Machine-learning estimates, not calculations

{"compound": "Si-terminated Ti3SiC2(0001) with a TiN(001) overlayer", "method": "ML-r2SCAN+rVV10", "remark": "this method has passed no lab check, and failed one on pairs that react", "interfacial work of separation [J/m²]": 1.8}
{"compound": "Zr3O(11-23) with a Sn(100) overlayer", "method": "ML-r2SCAN+rVV10", "interfacial work of separation [J/m²]": 2.76}
{"compound": "Mg(10-10) with a ThN(111) overlayer", "method": "ML-r2SCAN+rVV10", "interfacial work of separation [J/m²]": 1.81}
{"compound": "SrCaSn(100) with a TaSe3(001) overlayer", "method": "ML-r2SCAN+rVV10", "remark": "this method failed a lab check: work of separation", "interfacial work of separation [J/m²]": 1.24}